Values estimated by a neural network.

[ML-DFT-r2SCAN] SnBaAg2 [Pmmn, no. 59], (001)-oriented surface: work function = 2.20 eV
[ML-r2SCAN+rVV10] ordered W0.5Mo0.5Co3 [Pccn, no. 56], (120)-oriented surface: work function = 4.82 eV